Estimated by a model fitted to DFT

Crystal; Space group; System; Method; Result
alpha-quartz SiO2; P3_221; interstitial nitrogen atom complexed with an interstitial sodium atom; surrogate HSE06; pairing energy (N_i^2+ + Na_i^1+ -> (N_i-Na_i)^3+, energy released on pairing) -1.6 eV
m-ZrO2; -; fluorine replacing oxygen complexed with phosphorus replacing zirconium; estimated HSE06; pairing energy (F_O^0 + P_Zr^3- + e⁻ -> (F_O-P_Zr)^4-, energy released on pairing) 1.15 eV
β-SiC; -; sulfur replacing carbon complexed with an interstitial potassium atom; estimated HSE06; pairing energy (S_C^2+ + K_i^1+ -> (S_C-K_i)^3+, energy released on pairing) -1.01 eV
h-BN; -; interstitial copper atom complexed with an interstitial vanadium atom; estimated HSE06; pairing energy (Fermi energy at the valence band edge, energy released on pairing) -1.91 eV
baddeleyite-type HfO2; -; lithium replacing hafnium complexed with an interstitial nickel atom; ML-HSE06; pairing energy (neutral pair from neutral constituents, energy released on pairing) 5.9 eV
θ-Al2O3; -; hafnium replacing aluminum complexed with an interstitial beryllium atom; ML-predicted HSE06; pairing energy (Hf_Al^1+ + Be_i^2+ -> (Hf_Al-Be_i)^3+, energy released on pairing) -1.02 eV
Si; -; interstitial nitrogen atom complexed with an interstitial vanadium atom; ML-HSE06; pairing energy (Fermi energy at mid-gap, energy released on pairing) 2.13 eV
GaN; -; indium replacing gallium complexed with tin replacing gallium; estimated HSE06; pairing energy (In_Ga^0 + Sn_Ga^1+ -> (In_Ga-Sn_Ga)^1+, energy released on pairing) -0.02 eV